# Learned estimates of DFT results for materials that may not exist

[ML-r2SCAN+rVV10 with HSE06 band edges] Pnma TiSi(210) on I41/amd TiO2(112) (remark: this method failed a lab check): n-type Schottky barrier = 0.2 eV
[ML-r2SCAN+rVV10] NaLiHgSiTe4 [Pc]: shear elastic modulus = 9 GPa
[ML-r2SCAN] Gd4Ti3O12 [P-1]: electronic part of the relative permittivity (ε_el) = 4.9
[ML-r2SCAN] HTa3O8 [P2/m]: r2SCAN-BTE orientationally averaged lattice thermal conductivity at 300 K in the isotopically pure limit = 6 W/mK
[ML-r2SCAN+U] CoPd2F6 [C2/m]: bulk modulus B = 46 GPa
[ML-HSE06] K3(CO3)2 [Pnnm]: predicted E_g = 0.0 eV
[ML-r2SCAN] lanthanum phosphate (LaPO4) [P6222]: electronic part of the relative permittivity (ε_el) = 2.8
[ML-r2SCAN+rVV10] Si0.61La0.28Zr0.11O0.949N0.607 glass (remark: a learned potential made the glass): density = 4.3 g/cc